Wherever a method is named below, the value is a machine-learned estimate of what it would give, not a calculation or measurement. Some random noise has been added.

Evaluating the segregation energy per atom (most stable interface position minus a position inside the semiconductor) for the Dy₂O₃/SiGe(001) interface with the vanadium interstitial (remark: an idealized interface; a learned potential made the glass) with estimated DFT (r2SCAN) gives -5.86 eV.
Applied to an interstitial Ru atom at the interface between Sn₀.₆Zn₀.₄O₁.₆ and Si(001) (remark: an idealized interface; a learned potential made the glass), estimated DFT (r2SCAN) gives the dopant segregation energy (positive if the dopant prefers the semiconductor interior to every interface site) as -0.2 eV.
The short answer is that the estimated DFT (r2SCAN) bulk-to-interface transfer energy (dopant energy at the best interface site minus that in the semiconductor) for interstitial Co at the buried interface of YS-covered Si(111) (remark: an idealized interface) is about -1.68 eV.
In the case of one Se atom in place of a host Si atom at the interface of SiGe(110) with an overlayer of Ir₂Si (remark: an idealized interface), the bulk-to-interface transfer energy (dopant energy at the best interface site minus that in the semiconductor) from estimated DFT (r2SCAN) is about -1.6 eV.
Method: estimated DFT (r2SCAN); property: interface segregation energy (lowest-energy interface site minus semiconductor bulk site); structure: Nb on Ge(001) with a substitutional In atom at the interface (remark: an idealized interface); value: about -1.3 eV.
Estimated DFT (r2SCAN) predicts the bulk-to-interface segregation energy for ScNi₅ (relaxed from COD 1523295) on SiGe(110) with the S_i defect at the interface (remark: an idealized interface) to be about -3.14 eV.
According to estimated DFT (r2SCAN), the segregation energy (final minus initial energy as the dopant leaves the semiconductor interior for the best interface site) for the C interstitial sitting between the Ti₂AlN film and the Si(110) surface (remark: an idealized interface) equals -3.7 eV.
Note on an interstitial Cu atom at the interface of Rh on Si(001) (remark: an idealized interface): energy of segregation (dopant at the optimal interface site minus dopant in the semiconductor) with estimated DFT (r2SCAN) is about -1.3 eV.
For the interface segregation energy for the Ru interstitial at the interface of Ta₀.₇La₀.₃O₂.₂ on Si(001) (remark: an idealized interface; a learned potential made the glass), the estimated DFT (r2SCAN) value is -0.79 eV.
The table lists the estimated DFT (r2SCAN) interfacial dopant segregation energy for a substitutional S atom at the interface between Be and Si(110) (remark: an idealized interface) as -2.24 eV.
With estimated DFT (r2SCAN), the segregation energy (minimum dopant energy over interface sites minus its energy within the semiconductor) for interstitial Nb where TiAl₂ meets Si(001) (remark: an idealized interface) is -1.78 eV.
The estimated DFT (r2SCAN) value of the minimum segregation energy (interface minus semiconductor interior, at the most favourable site) for Mg substituting for Si at the interface of Sr on SiGe(001) (remark: an idealized interface) is -1.4 eV.
For one Pt atom in an interstitial position at the interface between Y₂C and Si(001) (remark: an idealized interface), the segregation energy (dopant energy at the best interface site minus that inside the semiconductor) at the estimated DFT (r2SCAN) level of theory is about -3.70 eV.
The estimated DFT (r2SCAN) data give the energy of segregation (dopant at the optimal interface site minus dopant in the semiconductor) for As at a site normally held by Si at the junction of Sc₂O₃ and Si₃Ge(001) (remark: an idealized interface; a learned potential made the glass) as -0.5 eV.
Note that the estimated DFT (r2SCAN) segregation energy (energy change on moving the dopant from inside the semiconductor to its most stable interface site) for one Mg atom in place of a host Si atom at an interface site in the WGe₂/Si(111) stack (remark: an idealized interface) is -3.0 eV.
For Mo on Si(110) with C on a host lattice site at the interface (remark: an idealized interface), the energy of segregation (dopant at the optimal interface site minus dopant in the semiconductor) at the estimated DFT (r2SCAN) level of theory is about -0.3 eV.
Estimated DFT (r2SCAN) segregation energy (best interface site versus semiconductor bulk, negative values favour pile-up) for a single Ru interstitial in the interfacial region of PdGe/Ge(111) (remark: an idealized interface): about -2.5 eV.
Entry for an interface between La₃Sn₇ and Ge(001) containing Al at an interstitial site (remark: an idealized interface): estimated DFT (r2SCAN) segregation energy (final minus initial energy as the dopant leaves the semiconductor interior for the best interface site) = -2.5 eV.
